Estimates, from a fitted model

Columns: ML-estimated band gap energy [eV]; ML-estimated Debye temperature [kelvins]; ML-estimated bulk modulus [GPa]
Hf$_{0.94}$Al$_{0.06}$O$_{2}$ 5.93 478 209
GaAs0.05N0.95 2.78 610 189
In4PbSe7 1.68 175 30.2
La$_{1.26}$Ti$_{0.74}$O$_{2.28}$N$_{0.66}$ 2.47 450 151
Ga$_{1.2}$Cu$_{0.8}$S$_{2.6}$ 1.72 316 66
Ir0.25Sn0.75O2 2.05 483 212
Ga$_{1.8}$Cu$_{0.2}$O$_{3}$ 3.54 535 186
Mg$_{0.276}$Mn$_{0.644}$Ga$_{2}$O$_{4}$ [Fd$\bar{3}$m, #227] 3.76 538 191
Hg$_{4}$Co$_{0.1}$Rh$_{0.9}$AgSe$_{6}$ 0.47 151 56
NaTa0.96V0.04N2 2.04 463 140
As$_{3}$Pb$_{5}$IO$_{12}$ 3.33 228 50
Be$_{0.8}$Cd$_{0.2}$Se 3.63 343 79
CsKHo$_{2}$S$_{4}$ 3.77 265 47.2
Ba$_{3}$TaSi$_{3}$NO$_{10}$ 4.69 392 86
Pd4Ni3PbO11 0.80 357 169
Ce4Sb2O3 0.87 251 74
Cr$_{0.6}$Bi$_{0.4}$Se 0.36 197 49.1
CsSrPS$_{4}$ 3.92 198 21.2
LaAsSe$_{2}$O [P4/nmm, #129] 1.21 222 56
YbEu$_{2}$AlI$_{2}$O$_{5}$ 2.56 272 73
Na$_{7.6}$Li$_{0.4}$SiO$_{6}$ 4.18 464 54
Rb$_{3}$Sc$_{2}$I$_{9}$ 2.71 119 12.6
Ce$_{2}$Sc$_{2}$HgO$_{7}$ 2.89 396 144
Rb$_{3}$Gd(AsS$_{4}$)$_{2}$ 2.28 183 18.8